amorphous Hf78Zr22 oxynitride with 8% N by ML-r2SCAN+rVV10 (remark: a learned potential made the glass) → formation energy per atom -3.5 eV per atom
amorphous Ge28Sb60Te12 by ML-r2SCAN+rVV10 (remark: a learned potential made the glass) → formation energy per atom 0.1 eV per atom
amorphous La66Al34 oxynitride with 18% N by ML-r2SCAN+rVV10 (remark: a learned potential made the glass) → formation energy per atom -3.1 eV per atom
amorphous La74Te20Al6 oxide by ML-r2SCAN+rVV10 (remark: a learned potential made the glass) → formation energy per atom -3.1 eV per atom